AuCuFr$_{2}$Nd$_{4}$S$_{4}$Te$_{4}$ in P-1, #2, for T = 300 K | ML-r²SCAN | lattice part of the thermal conductivity along c 0.7 W/(m·K)